Estimates for ideal, clean interfaces

We ran surrogate r2SCAN+rVV10 on the tetragonal NbP (101)/tetragonal Mn2Au (001) interface and found that its ideal work of separation is 3.35 J m-2.

When the pyrite-type CuS2 (100)/tetragonal CaMoO4 (001) interface is calculated with surrogate r2SCAN+rVV10 (remark: this method failed a lab check: work of separation), the ideal work of separation is 0.29 J m-2.

We ran surrogate r2SCAN+rVV10 on Pm-3m Ni3Si(100) on Fm-3m Ca(111) and found that its ideal work of separation is 2.87 J m-2.

When Rh (111) deposited on Pd-terminated PdCoO2 (0001) is calculated with surrogate r2SCAN+rVV10 (remark: this method has passed no lab check, and failed one on pairs that react), the ideal work of separation is 4.67 J m-2.